Task: estimate the ML-r2SCAN result for Ta3SiC4 (No. 221).
Answer: longitudinal sound speed 6.95 km/s